These calculated values have been blurred a little, so none is exact

wurtzite GaN, single Fe atom replacing Ga with a vacant N site as its nearest neighbour
functional: approximate HSE06
binding energy (positive if they attract) (Fe_Ga(0) + v_N(+3) → Fe_Ga–v_N(+3)): -0.18 eV

fluorite CaF2, Y at a Ca site beside substitutional La on the Ca sublattice
functional: approximate HSE06
remark: the host may rearrange around La_Ca–Y_Ca(0); the host may rearrange around La_Ca(-1)
energy gain upon La_Ca(-1) + Y_Ca(+1) → La_Ca–Y_Ca(0): 1.1 eV

cubic diamond (C), P_C substitution next to a vacant carbon site
functional: approximate HSE06
binding energy (positive if they attract) (P_C(+1) + v_C(0) → P_C–v_C(+1)): 3.34 eV

silicon, complex of one Se atom in place of a host Si atom and Sb at a site normally held by Si at nearest-neighbour separation
functional: approximate HSE06
binding energy (positive if they attract) (Sb_Si(+1) + Se_Si(0) → Sb_Si–Se_Si(+1)): 0.73 eV

cubic BN, missing B atom beside a Mg_B substitution
functional: approximate HSE06
remark: Mg_B–v_B(-4) may not be converged; Mg_B–v_B can rearrange into a lower defect; v_B(-3) may not be converged
binding energy at E_F = the conduction band's bottom: -1.49 eV

cuprite Cu2O, Na on Cu's site next to Na on Cu's site
functional: approximate HSE06
binding energy (positive if they attract) (Na_Cu(0) + Na_Cu(0) → Na_Cu–Na_Cu(0)): 0.71 eV

quartz-type GeO2, Hf atom occupying a Ge site next to a V_Ge vacancy
functional: approximate HSE06
remark: Hf_Ge–v_Ge(-4) may not be converged; v_Ge(-4) may not be converged; v_Ge can rearrange into a lower defect
binding energy (positive if they attract) (Hf_Ge(0) + v_Ge(-4) → Hf_Ge–v_Ge(-4)): 1.51 eV

alpha-quartz SiO2 (P3221), substitutional F on the O sublattice beside a F atom occupying an O site
functional: approximate HSE06
charge-conserving binding energy for F_O(+1) + F_O(+1) → F_O–F_O(+2): -0.45 eV

monoclinic HfO2, Sr substituting for Hf and a single C atom replacing O side by side
functional: approximate HSE06
binding energy of the -4 complex: -1.85 eV

4H-SiC, Al_Si-Ti_Si complex
functional: approximate HSE06
binding energy (positive if they attract) (Fermi level at mid-gap): -0.19 eV

HfZrO4 (Pc), complex of lanthanum on the zirconium site and a H_i interstitial, an ordered alloy
functional: approximate HSE06
remark: the host may rearrange around La_Zr–H_i(+2); the host may rearrange around La_Zr(+1)
binding energy of the complex formed via La_Zr(+1) + H_i(+1) → La_Zr–H_i(+2): -0.19 eV

bixbyite In2O3, Zn on the In sublattice paired with W substituting for In at nearest-neighbour distance
functional: approximate HSE06
remark: the host may rearrange around Zn_In(+1)
binding energy (positive if they attract) (Fermi level at the host's own trapped hole's level): 0.35 eV

w-AlN, nearest-neighbour configuration of the Al monovacancy and one H atom in an interstitial position
functional: approximate HSE06
remark: v_Al can rearrange into a lower defect
pair binding energy (v_Al(-3) + H_i(+1) → v_Al–H_i(-2)): 4.95 eV

monoclinic ZrO2, Ge atom occupying a Zr site next to a La_Zr substitution
functional: approximate HSE06
binding energy of the neutral pair: 0.8 eV

θ-Al2O3, missing Al atom paired with a missing O atom
functional: approximate HSE06
remark: v_Al(-3) may not be converged
complex binding energy, v_Al(-3) + v_O(0) → v_Al–v_O(-3): -0.27 eV

2H-WSe2 (P63/mmc), vacancy of Se next to interstitial H
functional: approximate HSE06
charge-conserving binding energy for v_Se(-1) + H_i(+1) → v_Se–H_i(0): 2.45 eV

zinc-blende ZnTe, Al at a Zn site paired with a H interstitial
functional: approximate HSE06
binding energy with the Fermi level at the valence band's top: -0.36 eV

crystalline InGaZnO4, with Ga and Zn ordered in rows, F on O's site next to N on O's site
functional: approximate HSE06
remark: the host may rearrange around N_O(+2)
binding energy (positive if they attract) (F_O(+1) + N_O(+2) → F_O–N_O(+3)): -0.39 eV

β-Ga2O3, N on O's site next to interstitial Li
functional: approximate HSE06
neutral complex dissociation energy: 2.54 eV

tungstenite (WS2) (P63/mmc), empty W lattice site directly beside the Re-on-W substitution
functional: approximate HSE06
remark: the donor level of Re_W is probably too deep
equilibrium binding energy at the valence band's top: 0.83 eV

tetragonal SrTiO3 (I4/mcm), vacant O site and Fe substituting for Ti on neighbouring sites
functional: approximate HSE06
remark: sensitive to the host's soft mode; the perfect host can distort, which the reference lacks
fixed-charge binding energy (q = +2): 0.28 eV

C-type Sc2O3, N on O's site next to Si on Sc's site
functional: approximate HSE06
neutral complex dissociation energy: 4.14 eV

anatase (TiO2), V_Ti vacancy beside substitutional niobium on the titanium sublattice
functional: approximate HSE06
remark: the host may rearrange around Nb_Ti–v_Ti(0); the host may rearrange around v_Ti(0)
binding energy (positive if they attract) (between neutral defects): 2.06 eV

MgO (Fm-3m), nearest-neighbour pair of B occupying one Mg site and substitutional Li on the Mg site
functional: approximate HSE06
E_B (neutral): 6.1 eV